compound	space group	method	remark	result
In5SnO8 (331) surface	F-43m, cubic	ML-r²SCAN+rVV10	-	specific surface energy 0.6 J/m^2
junction between KTaO3 and Sr0.5Ba0.5TiO3, coherently strained to (001)-oriented CaZrO3	-	an ML model of a dielectric-dependent hybrid with spin–orbit coupling	this method failed a lab check	conduction band offset ΔEc (positive if lower in the first layer) -0.1 eV